Formula; Space group; Case; Functional; Remark; Result
SrSi7P10; #1; Li_Sr center; ML-r2SCAN with HSE06 band edges; further charges may be stable; transition level ε(0/−) measured from the VBM 0.48 eV
La2Tm4Ga3N9; #15; -; ML-DFT-r2SCAN; -; ε(0) 38.6
amorphous Hf0.35Si0.3Zr0.27Al0.08O1.96; -; -; ML-r2SCAN with HSE06's shift; "a learned potential made the glass; this method failed a lab check"; estimated Tauc-plot optical bandgap 5.55 eV
Mg2Cr4GaBiO14; P-6; at 300 K; ML-r2SCAN+U; -; κ_lat without phonon-isotope scattering 4.1 W m-1 K-1
Rh13Zn13In2Te14Se14(2-1-13); #146; -; ML-DFT-r2SCAN; -; surface energy 0.70 J/m^2
Mg3HgGeS6; Pmn21; -; ML-r2SCAN and r2SCAN+rVV10; -; ε(0) 8.7
cubic KZnF3(110)/orthorhombic Rb2PtS2(001) junction; -; -; ML-r2SCAN+rVV10 with HSE06 band edges; -; E_v(KZnF3) - E_v(Rb2PtS2) -5.45 eV
Ir(111)/In2O3(0001) (corundum structure); -; -; ML-r2SCAN+rVV10 with HSE06 band edges; -; electron barrier height 0.42 eV
amorphous Co43Hf39Zr18 oxide; -; -; ML-r2SCAN+rVV10; a learned potential made the glass; formation energy per atom (E_form) -3.04 eV/atom
CdSe2O3·2H2O; P21/c; -; ML-r2SCAN+D4; -; ε(0) 6.6
amorphous La0.49Ti0.28Al0.23O1.64; -; -; ML-r2SCAN+rVV10; a learned potential made the glass; mass density ρ_m 5.11 g cm⁻³
Hf5Ti4SnTe2; #71; -; ML-DFT-r2SCAN; -; bulk resistivity at room temperature 107 uOhm cm
Ba2Zn2GeSn; P4mm; -; ML-DFT-r2SCAN; -; unscreened plasma frequency 1.70 eV
BaCaGaGeN; #11; temp. 300 K; ML-r2SCAN+rVV10; -; κ_lat without phonon-isotope scattering 3.5 W m-1 K-1
C12H10O2PbS2; #14; -; ML-r2SCAN+rVV10; -; estimated E_gap 2.08 eV
MnIn2; #191; -; ML-DFT-r2SCAN; -; estimated E_gap 0.00 eV
film of Bi3Ti on a-Al2O3; -; -; ML-DFT-r2SCAN; a learned potential made the glass; ideal work of separation with unrelaxed surfaces 0.34 J/m^2
ZnCdO2; I-42d; (102) surface; ML-DFT-r2SCAN; -; E_vac − E_VBM 5.77 eV
Cr3Ge; #194; germanium–chromium anti-site defect pair, charge: 0; ML-DFT-r2SCAN; -; E_f (close antisite pair) 1.67 eV
amorphous P61Ti39 oxide; -; -; ML-r2SCAN+rVV10; a learned potential made the glass; mass density ρ_m 2.99 g cm⁻³
barium metasilicate; #194; V_O center; ML-DD-RSH-CAM; further charges may be stable; transition level ε(+/0) measured from the VBM 4.81 eV
orthorhombic PtSi(101)/orthorhombic As2O5(100); -; -; ML-r2SCAN+rVV10; this method failed a lab check; work of interfacial separation 1.92 J/m^2
amorphous Sr0.7Al0.3O1.15; -; -; ML-DFT-r2SCAN; a learned potential made the glass; static dielectric constant ε_0 12.3
Mg2Cd2TeS3; C2; -; ML-HSEsol; without LO-TO splitting; highest optical phonon frequency at Γ 338 1/cm